Zn₂NbV₃(PO₄)₆ in P1, no. 1 by ML-r2SCAN+U → bulk modulus B_0 130 GPa